ML estimates for materials that may not exist (not calculations):

Formula	Functional	Remark	n-type barrier height [eV]
ZnO(000-1)/Mo2C interface	ML-r2SCAN with HSE06 band edges	this method failed a lab check	0.18
Pd3P on ZnTe(110)	ML-r2SCAN with HSE06 band edges	this method failed a lab check	1.20
AlGaN2(000-1)/Ta3Au interface	ML-r2SCAN with HSE06 band edges	this method failed a lab check	1.79
ZnO(10-10)/NiAs2 interface	ML-r2SCAN with HSE06 band edges	this method failed a lab check	0.21
Si(111)/PtTe interface	ML-r2SCAN with HSE06 band edges	this method failed a lab check	0.67
Pt3Te4 on AlP(001)	ML-r2SCAN with HSE06 band edges	this method failed a lab check	0.92
Gd3Si5 on Ge(111)	ML-r2SCAN with HSE06 band edges	this method failed a lab check; 4f levels left out	0.29
Ge(110)/Sc2Sb interface	ML-r2SCAN with HSE06 band edges	this method failed a lab check	0.47
InAlAs2(110)/TiIr interface	ML-r2SCAN with HSE06 band edges	this method failed a lab check	0.40
ScNi on SiGe(001)	ML-r2SCAN with HSE06 band edges	this method failed a lab check	0.33
AlGaN2(000-1)/BeCu interface	ML-r2SCAN with HSE06 band edges	this method failed a lab check	2.03
InP(100)/HfAl3 interface	ML-r2SCAN with HSE06 band edges	this method failed a lab check	0.24
Si(100)/CoAl interface, with In segregated at the interface	ML-r2SCAN with HSE06 band edges	this method failed a lab check	0.52
ZnSe(001)/TaRu interface	ML-r2SCAN with HSE06 band edges	this method failed a lab check	1.15
4H-SiC(0001)/WB2 interface	ML-r2SCAN with HSE06 band edges	this method failed a lab check	0.98
diamond(110)/Au2Pb interface	ML-r2SCAN with HSE06 band edges	this method failed a lab check	3.84
GaN(000-1)/LaPb3 interface	ML-r2SCAN with HSE06 band edges	this method failed a lab check	1.22
V3B2 on ZnO(000-1)	ML-r2SCAN with HSE06 band edges	this method failed a lab check	0.11
CaPb3 on 6H-SiC(000-1)	ML-r2SCAN with HSE06 band edges	this method failed a lab check	2.28
InGaAs2(001)/Zr2Ag interface	ML-r2SCAN with HSE06 band edges	this method failed a lab check	-0.22
Si(100)/Hf5Sn3 interface, with Ge segregated at the interface	ML-r2SCAN with HSE06 band edges	this method failed a lab check	0.32
GaN(0001)/HfSi interface	ML-r2SCAN with HSE06 band edges	this method failed a lab check	0.51
In2AsP(001)/TaPt3 interface	ML-r2SCAN with HSE06 band edges	this method failed a lab check	0.05
BP(001)/VCoSi interface	ML-r2SCAN with HSE06 band edges	this method failed a lab check	1.19